ML estimates (not calculations).

Within ML-r2SCAN with HSE06 band edges, InGaAs2(001) covered by LaPb3 (remark: this method failed a lab check) is found to have an electron injection barrier of -0.4 eV.
ScRu on AlGaN2(10-10) was studied in ML-r2SCAN with HSE06 band edges (remark: this method failed a lab check), where its electron injection barrier equals 1.7 eV.
Within ML-r2SCAN with HSE06 band edges, AuSn on CdZnTe2(110) (remark: this method failed a lab check) is found to have an electron injection barrier of 0.7 eV.
Within ML-r2SCAN with HSE06 band edges, 3C-SiC(110) covered by OsB2 (remark: this method failed a lab check) is found to have an electron injection barrier of 0.6 eV.
Ti5Sn3 on InGaP2(001) was studied in ML-r2SCAN with HSE06 band edges (remark: this method failed a lab check), where its electron injection barrier equals 0.8 eV.
Ge(111) covered by Cr3Ga was studied in ML-r2SCAN with HSE06 band edges (remark: this method failed a lab check), where its electron injection barrier equals 0.6 eV.
ScPt on InP(001) was studied in ML-r2SCAN with HSE06 band edges (remark: this method failed a lab check), where its electron injection barrier equals 0.2 eV.
Within ML-r2SCAN with HSE06 band edges, Si(001) covered by Sc5Si3, with Cl segregated at the interface (remark: this method failed a lab check) is found to have an electron injection barrier of 0.2 eV.
AlGaN2(10-10) covered by Lu3Si5 was studied in ML-r2SCAN with HSE06 band edges (remark: this method failed a lab check), where its electron injection barrier equals 1.5 eV.
Within ML-r2SCAN with HSE06 band edges, Si(110) covered by CuAl, with S segregated at the interface (remark: this method failed a lab check) is found to have an electron injection barrier of 0.4 eV.
InP(110) covered by YPd3 was studied in ML-r2SCAN with HSE06 band edges (remark: this method failed a lab check), where its electron injection barrier equals 0.3 eV.
Gd3Si5 on O-terminated diamond(111) was studied in ML-r2SCAN with HSE06 band edges (remark: this method failed a lab check; 4f levels left out), where its electron injection barrier equals 3.0 eV.
Within ML-r2SCAN with HSE06 band edges, ZrBi on GaSb(110) (remark: this method failed a lab check) is found to have an electron injection barrier of 0.3 eV.
GaAs(110) covered by Zr2Si was studied in ML-r2SCAN with HSE06 band edges (remark: this method failed a lab check), where its electron injection barrier equals 0.5 eV.
F-terminated diamond(110) covered by YCu2 was studied in ML-r2SCAN with HSE06 band edges (remark: this method failed a lab check), where its electron injection barrier equals 0.6 eV.
Within ML-r2SCAN with HSE06 band edges, ZnTe(001) covered by ZrPt3 (remark: this method failed a lab check) is found to have an electron injection barrier of 1.3 eV.